Machine-learning estimates, not calculations

surrogate HSE06 gives the lithium–chromium complex (Liᵢ–Crᵢ) in monoclinic Ga₂O₃ a pair binding energy ((Crᵢ–Liᵢ) (q = +4) formed from Crᵢ (q = +3) + Liᵢ (q = +1), positive if bound) of -0.89 eV.
surrogate HSE06 gives the sodium–silicon complex (Naᵢ–Si_Ga) in GaN a pair binding energy (neutral pair from neutral constituents, positive if bound) of -0.49 eV.
ML-HSE06 gives the manganese–barium complex (Mnᵢ–Ba_Zn) in ZnO (remark: shallow levels aren't counted) a (2+/+) thermodynamic transition level above the valence band edge of 1.61 eV.
ML-predicted HSE06 predicts that the zinc–silicon complex (Zn_Al–Si_Al) in AlN (remark: shallow levels aren't counted) has a (+/0) thermodynamic transition level below the conduction band edge of 5.19 eV.
ML-predicted HSE06 predicts that Re migration by the interstitial mechanism in HfZrO4 (Pc) (ordered ferroelectric, charge +4) has a migration barrier of 2.53 eV.
ML-estimated HSE06 predicts that the yttrium–silicon complex (Y_In–Si_As) in CuAu-I ordered GaInAs₂ (chemically ordered alloy) (remark: shallow levels aren't counted) has a (0/-) thermodynamic transition level above the valence band edge of 0.15 eV.
ML-HSE06 gives the tellurium–carbon complex (Te_Se–C_Zn) in ZnSe (remark: shallow levels aren't counted) a (2+/0) thermodynamic transition level above the valence band edge of 1.17 eV.
ML-HSE06 gives interstitial zirconium diffusion in ZnTe (q = +2) a migration barrier of 1.5 eV.
estimated HSE06 gives the vacancy–tungsten complex (Vac_Be–W_Be) in α-BeO (remark: shallow levels aren't counted) a (-/2-) thermodynamic transition level above the valence band edge of 7.13 eV.
surrogate HSE06 predicts that vacancy-mediated tantalum diffusion on the aluminum sublattice in θ-Al₂O₃ (q = -1) has a migration barrier of 2.78 eV.
ML-HSE06 predicts that the sodium–arsenic complex (Naᵢ–As_Ga) in GaP has a pair binding energy ((As_Ga–Naᵢ) (q = -1) formed from As_Ga (q = 0) + Naᵢ (q = +1) + 2 e⁻, positive if bound) of 0.43 eV.
estimated r²SCAN gives Nb migration by the vacancy mechanism in SiC (F-43m) (3C, on C's site, paired with a vacancy of C, charge 0) a migration barrier of 5.7 eV.
ML-predicted HSE06 gives the iron–chlorine complex (Feᵢ–Clᵢ) in hexagonal La₂O₃ a pair binding energy ((Clᵢ–Feᵢ) (q = +3) formed from Clᵢ (q = +1) + Feᵢ (q = +2), positive if bound) of 0.18 eV.
estimated HSE06 gives the niobium–magnesium complex (Nb_Mo–Mg_Mo) in molybdenite (MoS₂) (P6₃/mmc) (remark: shallow levels aren't counted) a (0/-) thermodynamic transition level above the valence band edge of 0.12 eV.
surrogate HSE06 predicts that the sulfur–phosphorus complex (S_O–P_Hf) in monoclinic HfO₂ (remark: shallow levels aren't counted) has a (+/-) thermodynamic transition level above the valence band edge of 4.22 eV.
ML-estimated HSE06 gives C on O's site next to Na on Zr's site in ZrSiO4 (I41/amd) (remark: shallow levels aren't counted) a (-/2-) thermodynamic transition level above the valence band edge of 4.13 eV.
ML-estimated HSE06 gives the tin–calcium complex (Sn_Si–Ca_Si) in alpha-quartz SiO₂ (remark: shallow levels aren't counted) a (+/0) thermodynamic transition level above the valence band edge of 0.91 eV.
estimated HSE06 predicts that the manganese–vacancy complex (Mnᵢ–Vac_O) in cubic Y₂O₃ (Ia-3) has a pair binding energy ((Vac_O–Mnᵢ) (q = +3) formed from Vac_O (q = +2) + Mnᵢ (q = +1), positive if bound) of 0.03 eV.
ML-predicted HSE06 predicts that Na on In's site next to Zn on In's site in zinc-blende InP (F-43m) (remark: shallow levels aren't counted) has a (-/2-) thermodynamic transition level above the valence band edge of 0.53 eV.
ML-HSE06 gives the silicon–iodine complex (Si_La–I_O) in rhombohedral perovskite AlLaO₃ a pair binding energy ((I_O–Si_La) (q = +4) formed from I_O (q = +3) + Si_La (q = +1), positive if bound) of 0.98 eV.
surrogate HSE06 predicts that the zirconium–zinc complex (Zr_Sc–Zn_Sc) in cubic Sc₂O₃ (Ia-3) has a pair binding energy ((Zn_Sc–Zr_Sc) (q = +2) formed from Zn_Sc (q = +1) + Zr_Sc (q = +1), positive if bound) of -0.05 eV.
ML-predicted r²SCAN gives interstitial titanium diffusion in rutile SnO₂ (q = +2) a migration barrier of 1.03 eV.
ML-HSE06 predicts that interstitial yttrium diffusion in tetragonal ZrO₂ (q = +3) has a migration barrier of 2.51 eV.
ML-predicted HSE06 predicts that a vacancy of Zn next to interstitial O in InGaZnO4 (P2/m) (an ordered alloy) has a pair binding energy ((Vac_Zn–Oᵢ) (q = +1) formed from Vac_Zn (q = +1) + Oᵢ (q = 0), positive if bound) of 1.6 eV.
ML-predicted HSE06 gives the chromium–bismuth complex (Cr_Si–Bi_Si) in Si a pair binding energy (Fermi energy at the conduction band edge, positive if bound) of 0.53 eV.
estimated HSE06 predicts that the scandium–arsenic complex (Sc_Si–As_N) in beta-Si₃N₄ (remark: shallow levels aren't counted) has a (0/-) thermodynamic transition level above the valence band edge of 2.26 eV.
estimated r²SCAN predicts that vacancy-mediated chromium diffusion on the germanium sublattice in Ge (q = -2) has a migration barrier of 1.22 eV.
ML-HSE06 predicts that the sodium–bismuth complex (Naᵢ–Bi_Si) in zinc-blende SiGe (chemically ordered alloy) has a pair binding energy (Fermi energy at the conduction band edge, positive if bound) of 0.54 eV.
estimated HSE06 predicts that the rhenium–arsenic complex (Re_Si–As_Si) in Si₂N₂O (Cmc2₁) (remark: shallow levels aren't counted) has a (+/0) thermodynamic transition level below the conduction band edge of 3.09 eV.
ML-predicted HSE06 gives the fluorine–chromium complex (Fᵢ–Crᵢ) in bixbyite In₂O₃ a pair binding energy (Fermi energy at mid-gap, positive if bound) of 1.31 eV.
ML-estimated HSE06 predicts that the fluorine–carbon complex (F_N–C_B) in BN (F-43m) has a pair binding energy ((C_B–F_N) (q = +1) formed from C_B (q = +1) + F_N (q = 0), positive if bound) of 1.68 eV.
surrogate HSE06 gives the silicon–iodine complex (Si_Al–I_As) in AlAs a pair binding energy ((I_As–Si_Al) (q = -1) formed from I_As (q = 0) + Si_Al (q = +1) + 2 e⁻, positive if bound) of 0.56 eV.